Compound  Space group  Method  Predicted band gap [eV]
As10H8Cl2ZnO2  P-1  ML-HSE  2.7